Estimated by a model fitted to DFT

ML-estimated HSE06 predicts that a single Cu atom replacing Zr as a nearest neighbour of the C-on-O substitution in monoclinic ZrO2 (remark: shallow levels aren't counted) has a thermodynamic +3/+2 level above the valence band of 2.43 eV.